Properties predicted by machine learning (not calculations):

1. Hf3N in R-3c, No. 167: ML-r2SCAN formation energy -1.01 eV per atom
2. LiLuCl4 in P2/c, No. 13: ML-r2SCAN+rVV10 estimated band gap 5.42 eV
3. monoclinic Y2GeO5 (110) deposited on ZrO2 (010) [Pbca]: ML-r2SCAN+rVV10 with HSE06 band edges VBO (film relative to the substrate) 0.23 eV
4. a-Si0.5Se0.34S0.16: ML-r2SCAN with HSE06's shift (remark: a learned potential made the glass; this method failed a lab check) estimated Tauc gap 2.06 eV